{"compound": "La1 O6 Sb1 Sn1", "space_group": "P312", "method": "ML-r²SCAN", "largest shear d [pC/N]": 3.9}
{"compound": "Fe1 Ga2 O12 P3", "space_group": "C2", "method": "ML-r2SCAN+U and HSE06", "largest shear d [pC/N]": 10.1}
{"compound": "Na1 O7 Sb2 Y1", "space_group": "P21", "method": "ML-r²SCAN", "largest shear d [pC/N]": 7.2}
{"compound": "Co4 Mg1 O12", "space_group": "P1", "method": "ML-r2SCAN+U and HSE06", "largest shear d [pC/N]": 14.2}
{"compound": "BaP2N4", "space_group": "Cc", "method": "ML-r²SCAN", "largest shear d [pC/N]": 13.0}
{"compound": "PbCu2SnSe4", "space_group": "I222", "method": "ML-r2SCAN+rVV10 and r2SCAN", "largest shear d [pC/N]": 56}
{"compound": "Ge1 Se5 Sr4", "space_group": "I4", "method": "ML-r2SCAN+rVV10 and r2SCAN", "largest shear d [pC/N]": 21.3}
{"compound": "Ac4 B1 Ba2 Ga3 S20 Sr6", "space_group": "P1", "method": "ML-r²SCAN", "largest shear d [pC/N]": 12.6}